Surrogate-model predictions

We ran ML-r²SCAN+rVV10 on Fd-3m Si(111) on P4/nmm CaHBr(001) and found that its work of separation (WoS) is 0.3 J m-2.

When Co-terminated CoSi(111) covered by Re(0001) is calculated with ML-r²SCAN+rVV10 (remark: this method has passed no lab check, and failed one on pairs that react), the interfacial cleavage energy is 4.2 J m-2.

We ran ML-r²SCAN+rVV10 on a tetragonal Sn(110)/orthorhombic PtGe(101) junction and found that its work of separation (WoS) is 1.9 J m-2.

We ran ML-r²SCAN+rVV10 on a cubic YSb(100)/rhombohedral IrF3(10-11) junction (remark: this method failed a lab check: work of separation) and found that its work of separation (WoS) is 3 J m-2.

When a hexagonal Mo2GaC(10-12)/body-centered tetragonal In(001) junction is calculated with ML-r²SCAN+rVV10, the work of separation (WoS) is 1.9 J m-2.

When a tetragonal TaP(001)/cubic SiGe(110) junction is calculated with ML-r²SCAN+rVV10 (remark: this method failed a lab check: work of separation), the work of separation (WoS) is 4.2 J m-2.

We ran ML-r²SCAN+rVV10 on a tetragonal TiGa3(001)/monoclinic Ir4Si5(001) junction and found that its work of separation (WoS) is 3.5 J m-2.

We ran ML-r²SCAN+rVV10 on a tetragonal WSi2(001)/cubic Ir3Ge7(100) junction and found that its work of separation (WoS) is 2.5 J m-2.

We ran ML-r²SCAN+rVV10 on a face-centered cubic Ag(100)/orthorhombic YGe(111) junction and found that its work of separation (WoS) is 1.8 J m-2.

We ran ML-r²SCAN+rVV10 on a B2 ErMg(100)/D022 NbGa3(112) junction and found that its work of separation (WoS) is 2.9 J m-2.

We ran ML-r²SCAN+rVV10 on an orthorhombic Y4C5(110)/cubic HfRu(110) junction and found that its work of separation (WoS) is 2.7 J m-2.

When W2C(101) covered by Ca(111) is calculated with ML-r²SCAN+rVV10 (remark: this method has passed no lab check, and failed one on pairs that react), the interfacial cleavage energy is 2.5 J m-2.

When a cubic SrO(100)/NaCl-type LiH(100) junction is calculated with ML-r²SCAN+rVV10, the work of separation (WoS) is 0.5 J m-2.

We ran ML-r²SCAN+rVV10 on a cubic Laves phase ScNi2(110)/α-W(110) junction and found that its work of separation (WoS) is 4.7 J m-2.

When an antiperovskite K3OI(100)/tetragonal Si3Ge(112) [diamond structure (110)] junction is calculated with ML-r²SCAN+rVV10, the work of separation (WoS) is 1.8 J m-2.

When a cubic Ba3SnO(110)/fcc Pt(100) junction is calculated with ML-r²SCAN+rVV10, the work of separation (WoS) is 2 J m-2.